# Output of a DFT surrogate for real and hypothetical materials (not first-principles results)

ML-r²SCAN with HSE06 band edges run on VP/Si (110) stack (remark: this method failed a lab check) finished: n-SBH = 0.51 eV
ML-DFT-r2SCAN run on W/GaN (0001) stack finished: energy per unit interface area = 2.03 J m-2
ML-DFT-r2SCAN run on Ca3BeO4 (calcium beryllium oxide) in I-42m, no. 121, (001)-oriented surface finished: VBM depth below vacuum = 3.93 eV
ML-RPBE run on F6IrO2P (010) surface in Cmmm, no. 65 finished: RPBE-calculated hydrogen adsorption energy ΔE_H* = -0.40 eV